# Approximate values from a learned model for possibly hypothetical materials (not calculations)

We ran ML-DFT (r2SCAN) on a (101)-oriented surface of Ca2BiPtF8 (#139) and found that its surface energy is 0.38 J/m2.
We ran ML-r²SCAN+rVV10 with HSE06 band edges on ScAlO3(001)/Cu2ZnGeS4(110) and found that its valence band offset (film relative to the substrate) is -2.21 eV.